Output of a DFT surrogate for real and hypothetical materials (not simulated directly).

ML-r2SCAN+rVV10 run on barium neodymium sulfide (Ba2NdS3) (I4/mmm) (remark: 4f levels left out) finished: estimated energy gap = 0.00 eV